- K15Rb5Ce3O14 (potassium rubidium cerium oxide) (#12): ML-r2SCAN+rVV10 ε2 at 0.75 eV excluding the intraband (Drude) term 0.459
- Rh2FeO (rhodium iron oxide) (#123): ML-r²SCAN ε2 at 0.75 eV excluding the intraband (Drude) term 39.8
- intermetallic NdZn11Co (#12): ML-r²SCAN ε2 at 0.75 eV excluding the intraband (Drude) term 57
- Rh3Te4 (C2/m): ML-r²SCAN ε2 at 0.75 eV excluding the intraband (Drude) term 38.9
- CaCu2GaGe (I4mm): ML-r²SCAN ε2 at 0.75 eV excluding the intraband (Drude) term 22.6
- Ca2RhPd3Sn4 (P-4m2): ML-r²SCAN ε2 at 0.75 eV excluding the intraband (Drude) term 50.9
- LaPdIn4 (Cmcm): ML-r²SCAN ε2 at 0.75 eV excluding the intraband (Drude) term 57
- Mg5Au4Sr2 (P63/m): ML-r²SCAN ε2 at 0.75 eV excluding the intraband (Drude) term 69
- La4Al8Cu4PdRh2 (#12): ML-r²SCAN ε2 at 0.75 eV excluding the intraband (Drude) term 52
- SiCu2Zn9 (#141): ML-r²SCAN ε2 at 0.75 eV excluding the intraband (Drude) term 81
- Zn3Ag8Bi2Pd4Au7 (#65): ML-r²SCAN ε2 at 0.75 eV excluding the intraband (Drude) term 66
- YNi3Pt9 (R32): ML-r²SCAN ε2 at 0.75 eV excluding the intraband (Drude) term 81
- AuSi4Ge3 (#119): ML-r2SCAN+rVV10 ε2 at 0.75 eV excluding the intraband (Drude) term 11.5
- Au6AsTe2 (#107): ML-r²SCAN ε2 at 0.75 eV excluding the intraband (Drude) term 27.2
- AgZnP (silver zinc phosphide) (#39): ML-r²SCAN ε2 at 0.75 eV excluding the intraband (Drude) term 1.23
- BaHfB4 (barium hafnium boride) (#191): ML-r²SCAN ε2 at 0.75 eV excluding the intraband (Drude) term 13.8
- Mg2Co3Sn2 (P-3m1): ML-r²SCAN ε2 at 0.75 eV excluding the intraband (Drude) term 27.7
- Y3Pd2In2 (R-3m): ML-r²SCAN ε2 at 0.75 eV excluding the intraband (Drude) term 49.1
- Zr4AgB3 (zirconium silver boride) (#194): ML-r²SCAN ε2 at 0.75 eV excluding the intraband (Drude) term 45.4
- intermetallic NdAg4In8 (#139): ML-r²SCAN ε2 at 0.75 eV excluding the intraband (Drude) term 82
- Th5Al3N (P63/mcm): ML-r²SCAN ε2 at 0.75 eV excluding the intraband (Drude) term 56
- Tc2AlSi3 (technetium aluminum silicide) (#38): ML-r²SCAN ε2 at 0.75 eV excluding the intraband (Drude) term 7.4
- La4Ni2PtB6 (lanthanum nickel platinum boride) (#166): ML-r²SCAN ε2 at 0.75 eV excluding the intraband (Drude) term 33.3
- intermetallic Ag2Pd6Au (#136): ML-r²SCAN ε2 at 0.75 eV excluding the intraband (Drude) term 49.7